These calculated values have been blurred a little, so none is exact

crystal  space group  system  theory  remark  result
baddeleyite-type HfO2  -  Mg_Hf-Ta_Hf complex  approximate HSE06  the host may rearrange around Mg_Hf–Ta_Hf(+1)  binding energy (attraction positive) for Mg_Hf(0) + Ta_Hf(+1) → Mg_Hf–Ta_Hf(+1) -0.13 eV
c-In2O3  -  complex of hafnium replacing an indium atom and zirconium substituting for indium  approximate HSE06  -  binding energy of the +2 complex 0.16 eV
hexagonal La2O3  -  Si_La substitutional defect with the N-on-O substitution as its nearest neighbour  approximate HSE06  the host may rearrange around N_O(+2)  binding energy (positive if they attract) (N_O(+2) + Si_La(+1) → N_O–Si_La(+3)) 0.33 eV
tetragonal SrTiO3  I4/mcm  nearest-neighbour configuration of Al substituting for Ti and Nb substituting for Ti  approximate HSE06  sensitive to the host's soft mode; the perfect host can distort, which the reference lacks  charge-neutral pair binding energy 3.01 eV
silicon  -  single Bi atom replacing Si as a nearest neighbour of one Bi atom in place of a host Si atom  approximate HSE06  -  pair binding energy at total charge 0 -0.27 eV
HfSiO4  I41/amd  B_Si-F_O complex  approximate HSE06  -  energy gain upon B_Si(-1) + F_O(+1) → B_Si–F_O(0) 1.98 eV
zinc-blende SiGe  F-43m  boron atom occupying a silicon site paired with gallium substituting for silicon, an ordered alloy  approximate HSE06  B_Si–Ga_Si(-2) can rearrange into a lower defect; B_Si(-1) can rearrange into a lower defect  binding energy with the Fermi level at the valence band's top -0.25 eV
monoclinic ZrO2  P21/c  Ti at a site normally held by Zr directly beside Si at a site normally held by Zr  approximate HSE06  -  binding energy of the complex formed via Si_Zr(0) + Ti_Zr(-1) → Si_Zr–Ti_Zr(-1) 0.43 eV
alpha-quartz SiO2  -  V_Si-Li_i complex  approximate HSE06  the atom fills the vacancy; v_Si–Li_i(-3) may not be converged; v_Si(-4) may not be converged  association energy for v_Si(-4) + Li_i(+1) → v_Si–Li_i(-3) 5.9 eV
rhombohedral LaAlO3  -  Mg on Al's site next to Si on Al's site  approximate HSE06  -  neutral binding energy 5.15 eV
2H-WSe2  -  one Cl atom in place of a host Se atom immediately neighbouring the W monovacancy  approximate HSE06  -  pair binding energy for a Fermi level at the valence band's top 1.19 eV
Hf0.5Zr0.5O2 in hafnia's polar orthorhombic form, with Hf and Zr in alternate (001) planes  -  Al_Hf-Sr_Hf complex  approximate HSE06  the host may rearrange around Al_Hf–Sr_Hf(0)  binding energy (positive if they attract) (Al_Hf(0) + Sr_Hf(0) → Al_Hf–Sr_Hf(0)) 1.03 eV
periclase (MgO)  -  Ga in place of one Mg atom beside Al on the Mg site  approximate HSE06  -  binding energy evaluated at the conduction band's bottom 0.25 eV
wurtzite BeO  -  nearest-neighbor pair of Li on the Be site and Li in place of one Be atom  approximate HSE06  -  pair binding energy (Li_Be(-1) + Li_Be(-1) → Li_Be–Li_Be(-2)) -0.63 eV
beta-Si3N4  P63/m  C on N's site next to a vacancy of N  approximate HSE06  -  complex binding energy for total charge -3 -0.8 eV
zircon-type ZrSiO4  -  complex of substitutional F on the O site and substitutional P on the Si site at nearest-neighbour separation  approximate HSE06  -  fixed-charge binding energy (q = +2) -1.07 eV
zinc-blende GaAs  F-43m  B_Ga-Mg_Ga pair  approximate HSE06  -  binding energy (positive if they attract) (Fermi level at the conduction band's bottom) -0.13 eV
rutile SnO2  P42/mnm  N on the O sublattice and In on the Sn sublattice side by side  approximate HSE06  -  binding energy (positive if they attract) (In_Sn(-1) + N_O(0) → In_Sn–N_O(-1)) -0.31 eV
zinc-blende InP  F-43m  nearest-neighbor pair of zinc at an indium site and substitutional magnesium on the indium sublattice  approximate HSE06  -  complex binding energy with E_F at the valence band's top 0.36 eV
β-Ga2O3  -  nearest-neighbor pair of a Li_i interstitial and Zn substituting for Ga  approximate HSE06  -  binding energy (positive if they attract) (Fermi level at mid-gap) 0.66 eV
2H-WS2  P63/mmc  nearest-neighbour configuration of O on the S sublattice and an interstitial H atom  approximate HSE06  -  binding energy of the pair in charge state +1 0.76 eV
corundum (Al2O3)  -  C on O's site next to interstitial Cu  approximate HSE06  a level of C_O–Cu_i may be missing  energy released by the reaction C_O(-2) + Cu_i(+1) → C_O–Cu_i(-1) 2.22 eV
crystalline InGaZnO4, with Ga and Zn ordered in rows  -  In vacancy and Mg at a site normally held by Zn on neighbouring sites  approximate HSE06  the host may rearrange around Mg_Zn–v_In(0); Mg_Zn–v_In can rearrange into a lower defect; the host may rearrange around v_In(0)  binding energy (positive if they attract) (Mg_Zn(0) + v_In(0) → Mg_Zn–v_In(0)) -0.41 eV
hexagonal GaN  -  tin on the gallium site next to zinc at a gallium site  approximate HSE06  -  binding energy for Sn_Ga(+1) + Zn_Ga(-1) → Sn_Ga–Zn_Ga(0) 0.27 eV